Estimated by a model fitted to DFT

surrogate r2SCAN gives Y_Co–V_Co pair in CoSi2 (Fm-3m) (fluorite-type) a hopping barrier for long-range diffusion of 2.79 eV.
ML-predicted HSE06 gives interstitial Cu beside a P_Si substitution in silicon a binding energy of the +1 complex of 0.05 eV.
ML-HSE06 predicts that a nearest-neighbor pair of interstitial Cl and a V_S vacancy in 2H-MoS2 (P63/mmc) has a binding energy (positive if they attract) (v_S(-1) + Cl_i(0) → v_S–Cl_i(-1)) of 2.05 eV.
ML-estimated HSE06 predicts that B at a Zr site next to substitutional Zn on the Zr sublattice in monoclinic ZrO2 has an energy lowering upon pairing, B_Zr(0) + Zn_Zr(0) → B_Zr–Zn_Zr(0) of 1.32 eV.
estimated r2SCAN gives interstitial tin diffusion in SiC (P63mc) (4H, charge +1) a diffusion barrier of 3.1 eV.
estimated HSE06 gives the Al_Hf-P_Hf pair in monoclinic HfO2 a binding energy (positive if they attract) (Al_Hf(-1) + P_Hf(-3) → Al_Hf–P_Hf(-4)) of -0.09 eV.
ML-estimated r2SCAN predicts that B on interstitial sites with charge +3 in GeO2 (P3121) (α-quartz) has a hopping barrier for long-range diffusion of 0.84 eV.
surrogate HSE06 predicts that a sulfur atom occupying an oxygen site next to an yttrium atom occupying a silicon site in orthorhombic Si2N2O has a neutral complex dissociation energy of 1.44 eV.
surrogate HSE06 predicts that Mo on Ge moving with a neighbouring V_Ge [0] in germanium has a migration barrier of 1.72 eV.
ML-r2SCAN gives the P interstitial with charge +1 in GaN (wurtzite) a migration enthalpy of 1.18 eV.
estimated HSE06 predicts that a complex of Nb on the Si site and a K atom at an interstitial site in α-quartz SiO2 has a binding energy evaluated at mid-gap of -0.35 eV.
surrogate HSE06 gives C at an O site next to interstitial O in sapphire (Al2O3) (remark: shallow levels aren't counted) a ε(-1/-2) − E_V of 5.37 eV.